Estimates from a network trained on simulations for real and hypothetical materials (not simulated directly):

Calculations on amorphous Al$_{0.9}$Si$_{0.1}$N$_{1.03}$ deposited on Ge with ML-r2SCAN with hybrid band edges (remark: a learned potential made the glass; this method failed a lab check) yield a CBO (barrier for electrons) of 1.71 eV. With ML-r2SCAN with hybrid band edges, we obtain for amorphous Al$_{0.9}$Ta$_{0.1}$O$_{1.16}$N$_{0.29}$ deposited on GaAs (remark: a learned potential made the glass; this method failed a lab check) a CBO (barrier for electrons) of 1.95 eV. Calculations on amorphous Ga$_{0.8}$Al$_{0.2}$O$_{1.5}$ deposited on GaAs with ML-r2SCAN with hybrid band edges (remark: a learned potential made the glass; this method failed a lab check) yield a CBO (barrier for electrons) of 0.17 eV. Calculations on amorphous Si0.7In0.3O1.85 on GaN with ML-r2SCAN with hybrid band edges (remark: a learned potential made the glass; this method failed a lab check) yield a CBO (barrier for electrons) of 1.16 eV. With ML-r2SCAN with hybrid band edges, we obtain for amorphous Pr$_{0.9}$Ba$_{0.1}$O$_{1.05}$N$_{0.26}$ deposited on SiGe$_3$ (remark: a learned potential made the glass; this method failed a lab check; 4f levels left out) a CBO (barrier for electrons) of 1.32 eV. With ML-r2SCAN with hybrid band edges, we obtain for amorphous La0.6Ca0.4O1.3 on 4H-SiC (remark: a learned potential made the glass; this method failed a lab check) a CBO (barrier for electrons) of -0.27 eV. With ML-r2SCAN with hybrid band edges, we obtain for amorphous Sm$_{0.6}$Ta$_{0.4}$O$_{1.9}$ deposited on GaN (remark: a learned potential made the glass; this method failed a lab check; 4f levels left out) a CBO (barrier for electrons) of 1.63 eV. With ML-r2SCAN with hybrid band edges, we obtain for amorphous Hf0.6Nb0.4O2.2 on Si (remark: a learned potential made the glass; this method failed a lab check) a CBO (barrier for electrons) of 0.57 eV. With ML-r2SCAN with hybrid band edges, we obtain for amorphous Ta$_{0.9}$Nb$_{0.1}$O$_{2.14}$N$_{0.24}$ deposited on WSe$_2$ monolayer (remark: a learned potential made the glass; this method failed a lab check) a CBO (barrier for electrons) of 0.01 eV. Calculations on amorphous AlO$_{1.09}$N$_{0.27}$ deposited on GaN with ML-r2SCAN with hybrid band edges (remark: a learned potential made the glass; this method failed a lab check) yield a CBO (barrier for electrons) of 2.16 eV. Calculations on amorphous Ti$_{0.8}$Sc$_{0.2}$O$_{1.9}$ deposited on GaN with ML-r2SCAN with hybrid band edges (remark: a learned potential made the glass; this method failed a lab check) yield a CBO (barrier for electrons) of 0.74 eV. Calculations on amorphous Ba0.7Hf0.3O1.3 on 4H-SiC with ML-r2SCAN with hybrid band edges (remark: a learned potential made the glass; this method failed a lab check) yield a CBO (barrier for electrons) of -0.02 eV. With ML-r2SCAN with hybrid band edges, we obtain for amorphous Sc$_{0.6}$Sr$_{0.4}$O$_{0.79}$N$_{0.34}$ deposited on SiGe (remark: a learned potential made the glass; this method failed a lab check) a CBO (barrier for electrons) of 1.39 eV. Calculations on amorphous Hf$_x$Ti$_{1-x}$O$_2$ (x = 0.9) deposited on WSe$_2$ monolayer with ML-r2SCAN with hybrid band edges (remark: a learned potential made the glass; this method failed a lab check) yield a CBO (barrier for electrons) of 1.15 eV. With ML-r2SCAN with hybrid band edges, we obtain for amorphous SiSe$_2$ deposited on 3C-SiC (remark: a learned potential made the glass; this method failed a lab check) a CBO (barrier for electrons) of 1.95 eV. Calculations on amorphous Al$_{0.7}$Si$_{0.3}$O$_{1.2}$N$_{0.3}$ deposited on 4H-SiC with ML-r2SCAN with hybrid band edges (remark: a learned potential made the glass; this method failed a lab check) yield a CBO (barrier for electrons) of 1.25 eV.